Calculated results with some random noise added

Q: What does approximate r²SCAN give for H interstitial migration in columbium?
A: The migration barrier in all three dimensions is 0.3 eV.

Task: estimate the approximate HSE06 result for In on Sn's site next to interstitial H in rutile SnO2 (P42/mnm).
Answer: (+/0) CTL above the VBM 0.38 eV

Q: What does approximate HSE06 give for the F-Si pair (F_O–Si_Zr) in m-zirconium oxide?
A: The E_bind (isolated defects minus complex) for F_O• + Si_Zr× ⇌ (F_O–Si_Zr)• is 0.41 eV.

Task: estimate the approximate r²SCAN result for Be interstitial migration in molybdenum(IV) sulfide (No. 194) (bulk 2H, 2+ charge state).
Answer: migration energy in the (0 0 1) plane 0.86 eV

Q: What does approximate HSE06 give for the O-H pair (O_N–Hᵢ) in h-boron nitride?
A: The (+/0) CTL above the VBM is 0.63 eV.

Q: What does approximate HSE06 give for the As-As pair (As_Si–As_Si) in 4H-carborundum (No. 186) (remark: a level of As_Si–As_Si(0) may be missing)?
A: The E_bind (isolated defects minus complex) for neutral defects is -0.66 eV.

Task: estimate the approximate HSE06 result for the Be-Zn pair (Be_Al–Zn_Al) in aluminium nitride.
Answer: E_bind (isolated defects minus complex) for Be_Al× + Zn_Al× ⇌ (Be_Al–Zn_Al)× 0.13 eV

Task: estimate the approximate HSE06 result for C interstitial migration in lithium metatantalate (No. 161) (rhombohedral, 4+ charge state) (remark: In r2SCAN a form with the displaced host atom further from the guest, or the host further rearranged, lies up to 0.2 eV below the lowest compact form).
Answer: migration barrier in all three dimensions 1.96 eV

Q: What does approximate HSE06 give for F on O's site next to N on O's site in rutile GeO2 (P42/mnm) (remark: F_O–N_O(+4) may not be converged)?
A: The E_bind (isolated defects minus complex) for F_O• + N_O••• ⇌ (F_O–N_O)•••• is -0.34 eV.

Q: What does approximate HSE06 give for the Al-Mg pair (Al_Ti–Mg_Ti) in tetragonal strontium titanium oxide (No. 140) (remark: sensitive to the host's soft mode; the perfect host can distort, which the reference lacks; the host may rearrange around Al_Ti–Mg_Ti(0); the host may rearrange around Mg_Ti(0))?
A: The E_bind (isolated defects minus complex) for neutral defects is 0.43 eV.

Q: What does approximate HSE06 give for the Al-Al pair (Al_Zn–Al_Zn) in zinc telluride?
A: The E_bind (isolated defects minus complex) for neutral defects is 0.78 eV.

Task: estimate the approximate HSE06 result for Si on Al's site next to a vacancy of Al in theta-Al2O3 (C2/m) (remark: the host may rearrange around Si_Al–v_Al(+1)).
Answer: E_bind (isolated defects minus complex) for Si_Al• + V_Al× ⇌ (Si_Al–V_Al)• 0.17 eV